Machine-learning estimates, not calculations

At the ML-estimated r²SCAN+rVV10 level, an orthorhombic SrZrO3(010)/cubic C(100) stack shows an ideal work of separation of 2.83 J/m2.

At the ML-estimated r²SCAN+rVV10 level, a ScPt(110)/MgCN2(11-20) stack (remark: this method failed a lab check: work of separation) shows an ideal work of separation of 1.1 J/m2.

At the ML-estimated r²SCAN+rVV10 level, a NiSb(10-10)/Nb5Si3(100) stack shows an ideal work of separation of 2.65 J/m2.

At the ML-estimated r²SCAN+rVV10 level, a Ni2Ge(100)/CaZnF4(001) stack (remark: this method failed a lab check: work of separation) shows an ideal work of separation of 0.67 J/m2.

According to ML-estimated r²SCAN+rVV10, a NdMg2(111)/FeSi(110) stack (remark: this method failed a lab check: work of separation) has an ideal work of separation of 3 J/m2.

At the ML-estimated r²SCAN+rVV10 level, Fm-3m VN(100) on Pm-3m KMgF3(100) (remark: this method failed a lab check: work of separation) shows an ideal work of separation of 1.2 J/m2.

At the ML-estimated r²SCAN+rVV10 level, a Cu2GeS3(010)/SrMoO4(112) stack shows an ideal work of separation of 0.49 J/m2.

According to ML-estimated r²SCAN+rVV10, a ThO2(111)/TlInTe2(110) stack has an ideal work of separation of 0.5 J/m2.

At the ML-estimated r²SCAN+rVV10 level, a LaNi2(111)/Nb(110) stack shows an ideal work of separation of 2.7 J/m2.

According to ML-estimated r²SCAN+rVV10, a Nb2C(201)/TaB2(10-12) stack has an ideal work of separation of 4.17 J/m2.

According to ML-estimated r²SCAN+rVV10, a tetragonal MoO2(100)/AgAlTe2(110) stack (remark: this method failed a lab check: work of separation) has an ideal work of separation of 0.42 J/m2.

According to ML-estimated r²SCAN+rVV10, P63/mmc Cd(0001) on P-3m1 Co2AlSi2(0001) has an ideal work of separation of 1.34 J/m2.

At the ML-estimated r²SCAN+rVV10 level, a Be(0001)/CaTiO3(001) stack (remark: this method failed a lab check: work of separation) shows an ideal work of separation of 1.2 J/m2.

According to ML-estimated r²SCAN+rVV10, a Rh2P(110)/PaAs2(001) stack has an ideal work of separation of 2.16 J/m2.

At the ML-estimated r²SCAN+rVV10 level, a Nb(100)/HfB2(11-20) stack shows an ideal work of separation of 4.6 J/m2.

At the ML-estimated r²SCAN+rVV10 level, Pm-3m CuAu3(100) on R-3m SmSI(0001) (remark: this method failed a lab check: work of separation) shows an ideal work of separation of 0.49 J/m2.

According to ML-estimated r²SCAN+rVV10, a HfGe2(001)/SrMg2Bi2(10-11) stack (remark: this method failed a lab check: work of separation) has an ideal work of separation of 0.97 J/m2.

According to ML-estimated r²SCAN+rVV10, I41/amd Sn(110) on Cmcm CrB(010) has an ideal work of separation of 3.08 J/m2.

At the ML-estimated r²SCAN+rVV10 level, CuPd(110) on HfO2(210) (polar orthorhombic hafnia structure) (remark: this method failed a lab check: a work of adhesion's change between two substrates) shows an ideal work of separation of 1.34 J/m2.

According to ML-estimated r²SCAN+rVV10, lithium niobate-structured LiTaO3(11−20) with an Al(111) overlayer (remark: this method failed a lab check: a work of adhesion's change between two substrates) has an ideal work of separation of 1.39 J/m2.

According to ML-estimated r²SCAN+rVV10, an Al2TiO5(010)/AlAs(110) stack has an ideal work of separation of 0.63 J/m2.

According to ML-estimated r²SCAN+rVV10, a ZrSi(001)/Ba3V2O8(0001) stack (remark: this method failed a lab check: work of separation) has an ideal work of separation of 1.02 J/m2.

According to ML-estimated r²SCAN+rVV10, an YPt2(100)/YbHg(110) stack has an ideal work of separation of 2.69 J/m2.

At the ML-estimated r²SCAN+rVV10 level, Pmmn Ag3Sn(001) on Imma BaAg2(112) shows an ideal work of separation of 1.5 J/m2.